Estimates for ideal, clean interfaces

At the ML-predicted r2SCAN+rVV10 level, R-3m Sb(0001) on P213 CoSi(100) shows a W_sep of 1.19 J m⁻².

According to ML-predicted r2SCAN+rVV10, Pm-3m ScPd3(110) covered by I4/mcm Cr5B3(001) has a W_sep of 4.19 J m⁻².

According to ML-predicted r2SCAN+rVV10, Na(110) on In2O3(11−20) (corundum structure) (remark: this method failed a lab check: a work of adhesion's change between two substrates) has a W_sep of 1.49 J m⁻².

According to ML-predicted r2SCAN+rVV10, R-3m RbTmO2(0001) on Pmmm KAuO2(010) has a W_sep of 0.69 J m⁻².

At the ML-predicted r2SCAN+rVV10 level, P2/c MgWO4(010) covered by Pm-3m FeCo(110) (remark: this method failed a lab check: work of separation) shows a W_sep of 0.96 J m⁻².

At the ML-predicted r2SCAN+rVV10 level, Pnnm RuP2(001) on 4H SiC(10-10) shows a W_sep of 3.36 J m⁻².

At the ML-predicted r2SCAN+rVV10 level, P4_2/nmc HfO2(001) covered by P2_1/m HfSe3(001) shows a W_sep of 0.35 J m⁻².

At the ML-predicted r2SCAN+rVV10 level, I4_1/a CaWO4(001) covered by Fm-3m ZrN(100) (remark: this method failed a lab check: work of separation) shows a W_sep of 1.31 J m⁻².